Surrogate-model predictions for possibly hypothetical materials (not first-principles results).

Crystal  Symmetry  Case  Method  Remark  Transition level below conduction band (0/-1) [eV]
Tl2Li14Pb3O14  Immm  nickel atom occupying a lithium lattice site  ML-r2SCAN with HSE06 band edges  further charges may be stable  0.10
CdMgTe2  P321  lithium atom occupying a cadmium lattice site  ML-r2SCAN+rVV10 with HSE06 band edges  further charges may be stable  1.92
In3AlP4  P-43m  phosphorus-on-aluminum antisite defect  ML-r2SCAN with HSE06 band edges  further charges may be stable  0.10
ScGa3N4  Cm  magnesium atom occupying a gallium lattice site  ML-HSE06  further charges may be stable  2.93
InAs  F-43m  iron atom occupying an indium lattice site  ML-DD-RSH-CAM  further charges may be stable  0.11
Ca3Si8P14  P21/c  germanium atom occupying a phosphorus lattice site  ML-HSE06  further charges may be stable  1.36
Hf6SnRuO16  Cm  zirconium atom occupying a tin lattice site  ML-r2SCAN+rVV10 with HSE06 band edges  further charges may be stable  0.34
InGeSiP  Pmm2  C on P's site  ML-HSE06  further charges may be stable  1.14
NaRhO2  R-3m  sodium-on-rhodium antisite defect  ML-r2SCAN with HSE06 band edges  further charges may be stable  2.40
Zr2Pt2GaSb  I-42d  phosphorus atom occupying an antimony lattice site  ML-HSE06  further charges may be stable  0.03
CaAl4Te7  Pmn21  N on Te's site  ML-HSE06  further charges may be stable  2.29
AgCd2InSe4  I-42m  bromine atom occupying a selenium lattice site  ML-DD-RSH-CAM  further charges may be stable  0.01
BiI3  P-31m  hydrogen interstitial  ML-HSE06  further charges may be stable  1.02
NaAu(BrO3)4  P1  Na vacancy  ML-r2SCAN with HSE06 band edges  further charges may be stable  2.68
Ga3O3(PO4)  R3m  N on O's site  ML-r2SCAN with HSE06 band edges  further charges may be stable  3.55
CuSbTe2  Pnma  Sb on Te's site  ML-r2SCAN+rVV10 with HSE06 band edges  further charges may be stable  0.79